Surrogate-model predictions

crystal & case & theory & remark & result \\
\hline
4H-SiC & B substituting for C paired with the Ga-on-C substitution at nearest-neighbour distance & ML-HSE06 & shallow levels aren't counted & +1/0 thermodynamic level (from VBM) 0.57 eV \\
monoclinic HfO2 & one Sc atom in place of a host Hf atom in the first coordination shell of one N atom in an interstitial position & ML-HSE06 & shallow levels aren't counted & +2/+1 thermodynamic level (from VBM) 1.41 eV \\